Machine-learning estimates, not calculations

When one Ga atom in place of a host B atom in the first coordination shell of Na at an interstitial site in h-BN is calculated with ML-estimated HSE06 (remark: shallow levels aren't counted), the thermodynamic +1/-1 level above the valence band is 3.77 eV.
We ran estimated HSE06 on C on Si's site next to interstitial Be in β-Si3N4 (remark: shallow levels aren't counted) and found that its transition level above valence band (-2/-3) is 5.15 eV.